Machine-learning estimates, not calculations

Task: estimate the ML-estimated r2SCAN+rVV10 result for the bcc W (110)/HfRu (111) interface.
Answer: work of separation 4.95 J/m²